Ca2MnRu2 (space group Immm) by ML-DFT-r2SCAN → compressional wave velocity 4.65 km/s
Li2ThIn13Cu4Ni6 (space group Cmm2) by ML-DFT-r2SCAN → maximum plasma frequency 4.66 eV
Cs3B6H12Te4Br (space group P6_3mc) by ML-DFT-HSE06 → electronic polarizability 51.9 Å³ per formula unit
LiUO3Br (space group C2/m) by ML-r2SCAN + spin-orbit coupling → r2SCAN Eg w/ SOC 1.56 eV
LiThCu4 (space group F-43m) by ML-DFT-r2SCAN → DOS at the Fermi level 0.516 per eV per atom
Tl2ZrW3O12 (space group R-3m) by ML-r2SCAN + spin-orbit coupling → spin splitting of the conduction band 0.0 meV
FeTiAsSe2 (space group P2_1/m) by ML-r2SCAN+rVV10 → volume 19.3 Å^3/atom
YZn38CuTe40 (space group Cm) by ML-r2SCAN+rVV10 → energy gain of the FM state over the most stable alternative spin configuration -3 meV per magnetic atom
Fe4Si3 (space group Im-3m) by ML-DFT-r2SCAN → saturation magnetic polarisation Js 0.004 T
Hg0.375Zn0.625Se/Hg0.5625Mg0.4375S on GaAs(001) by ML-HSE06 + spin-orbit coupling → predicted bandgap of Hg0.375Zn0.625Se 1.13 eV
LaY4Ag10Rh2 (space group C2/m) by ML-DFT-r2SCAN → imaginary part of the interband dielectric function at 1 eV 35.1
Y4GaAsS2 (space group P2/m) by ML-DFT-r2SCAN → CIE L* 64.5
C(PO4)(OH) (space group C2/c) by ML-r2SCAN + spin-orbit coupling → energy separation of the spin-split valence bands 0.00 meV
Ti6C3ON2 (space group C2/m) by ML-DFT-r2SCAN → maximum plasma frequency 5.25 eV
LiTl2HgCl5 (space group P6_3mc) by ML-r2SCAN+rVV10 → volume 26.7 Å^3/atom
antiperovskite Sr3GeO (space group Pnma) by ML-r2SCAN+rVV10 and r2SCAN → Eb (hole polaron) 14.2 meV